Estimated by a model fitted to DFT

Task: estimate the estimated HSE06 result for Ba on Hf's site next to Cu on Si's site in HfSiO4 (space group I41/amd).
Answer: association energy (isolated defects minus complex) for (Ba_{Hf}–Cu_{Si})^• from Ba_{Hf}^× + Cu_{Si}^• 1.03 eV

Task: estimate the surrogate HSE06 result for a Ca–Cl defect pair (Ca_{Cd}–Cl_{Te}) in CdTe (cadmium telluride).
Answer: association energy (isolated defects minus complex) for (Ca_{Cd}–Cl_{Te})^• from Ca_{Cd}^× + Cl_{Te}^• 0.36 eV

Q: What does ML-HSE06 give for a Lu–Lu defect pair (Lu_{Ga}–Lu_{Ga}) in GaSb (gallium antimonide)?
A: The association energy (isolated defects minus complex) for neutral defects is -0.06 eV.

Q: What does estimated HSE06 give for a Sc–H defect pair (Sc_{Zn}–H_{i}) in zinc-blende ZnS (space group F-43m)?
A: The association energy (isolated defects minus complex) for (Sc_{Zn}–H_{i})^× from Sc_{Zn}^• + H_{i}′ is 1.14 eV.

Task: estimate the ML-estimated HSE06 result for an Ag–Re defect pair (Ag_{Si}–Re_{Si}) in quartz (silica) (space group P3221).
Answer: association energy (isolated defects minus complex) for neutral defects 5.39 eV

Task: estimate the surrogate HSE06 result for Si on Be's site next to a vacancy of O in wurtzite BeO (space group P63mc).
Answer: association energy (isolated defects minus complex) for (Si_{Be}–Vac_{O})^× from Si_{Be}^× + Vac_{O}^× 2.44 eV

Task: estimate the ML-predicted HSE06 result for a Te–Li defect pair (Te_{As}–Li_{i}) in GaAs (gallium arsenide).
Answer: association energy (isolated defects minus complex) for (Te_{As}–Li_{i})^•• from Te_{As}^• + Li_{i}^• -0.34 eV

Task: estimate the ML-estimated HSE06 result for a Hf–O defect pair (Hf_{Ga}–O_{N}) in GaN (gallium nitride).
Answer: association energy (isolated defects minus complex) for (Hf_{Ga}–O_{N})^× from Hf_{Ga}^• + O_{N}^• + 2 e⁻ -0.25 eV

Task: estimate the ML-estimated HSE06 result for Ga on Si's site next to interstitial Si in 4H-SiC (space group P63mc).
Answer: association energy (isolated defects minus complex) for (Ga_{Si}–Si_{i})^× from Ga_{Si}′ + Si_{i}^• 0.83 eV

Task: estimate the ML-HSE06 result for an In–Ta defect pair (In_{Zr}–Ta_{Zr}) in monoclinic zirconium dioxide (space group P21/c).
Answer: association energy (isolated defects minus complex) for Fermi level in the middle of the gap 0.28 eV

Q: What does ML-HSE06 give for a Ga–H defect pair (Ga_{Si}–H_{i}) in beta-silicon nitride?
A: The association energy (isolated defects minus complex) for neutral defects is 4.39 eV.

Q: What does ML-HSE06 give for a Li–Se defect pair (Li_{Hf}–Se_{O}) in monoclinic hafnia?
A: The association energy (isolated defects minus complex) for (Li_{Hf}–Se_{O})^• from Li_{Hf}′ + Se_{O}^•• is 4.63 eV.

Task: estimate the ML-HSE06 result for Be on La's site next to interstitial O in hexagonal La2O3 (space group P-3m1).
Answer: association energy (isolated defects minus complex) for (Be_{La}–O_{i})^• from Be_{La}^• + O_{i}^× 0.83 eV

Task: estimate the ML-HSE06 result for As on O's site next to Ge on Al's site in α-Al2O3 (space group R-3c).
Answer: association energy (isolated defects minus complex) for (As_{O}–Ge_{Al})^••• from As_{O}^•• + Ge_{Al}^• -0.2 eV

Q: What does estimated HSE06 give for a Be–N defect pair (Be_{Al}–N_{i}) in AlN (aluminum nitride)?
A: The association energy (isolated defects minus complex) for (Be_{Al}–N_{i})^• from Be_{Al}^× + N_{i}^• is 2.02 eV.

Task: estimate the ML-HSE06 result for a C–Te defect pair (C_{O}–Te_{O}) in rutile germania (space group P42/mnm).
Answer: association energy (isolated defects minus complex) for (C_{O}–Te_{O})^× from C_{O}^× + Te_{O}^× 1.55 eV

Task: estimate the ML-HSE06 result for Li on B's site next to interstitial F in cubic BAs (space group F-43m).
Answer: association energy (isolated defects minus complex) for (Li_{B}–F_{i})′′ from Li_{B}′ + F_{i}′ 0.55 eV

Q: What does ML-HSE06 give for a Be–Cl defect pair (Be_{Sc}–Cl_{i}) in cubic scandia (space group Ia-3)?
A: The association energy (isolated defects minus complex) for neutral defects is 3.44 eV.

Q: What does ML-predicted HSE06 give for a Cd–vacancy defect pair (Cd_{Sn}–Vac_{O}) in alpha-tin monoxide?
A: The association energy (isolated defects minus complex) for neutral defects is 0.92 eV.

Task: estimate the estimated HSE06 result for N on O's site next to Sn on Ti's site in anatase TiO2 (space group I41/amd).
Answer: association energy (isolated defects minus complex) for (N_{O}–Sn_{Ti})^••••• from N_{O}^••••• + Sn_{Ti}^× 0.16 eV

Q: What does ML-predicted HSE06 give for a C–Mg defect pair (C_{O}–Mg_{Sn}) in tetragonal rutile tin dioxide?
A: The association energy (isolated defects minus complex) for (C_{O}–Mg_{Sn})^•• from C_{O}^•••• + Mg_{Sn}′′ is 4.53 eV.

Task: estimate the ML-HSE06 result for a Ta–Na defect pair (Ta_{Cu}–Na_{i}) in cuprite (copper(I) oxide).
Answer: association energy (isolated defects minus complex) for Fermi level in the middle of the gap -0.73 eV

Q: What does ML-predicted HSE06 give for Mg on B's site next to a vacancy of B in h-BN (space group P63/mmc)?
A: The association energy (isolated defects minus complex) for (Mg_{B}–Vac_{B})′ from Mg_{B}^× + Vac_{B}′ is 3.23 eV.

Q: What does ML-predicted HSE06 give for a Lu–C defect pair (Lu_{W}–C_{i}) in 2H-tungsten diselenide?
A: The association energy (isolated defects minus complex) for (Lu_{W}–C_{i})^• from Lu_{W}′ + C_{i}^•• is 1.5 eV.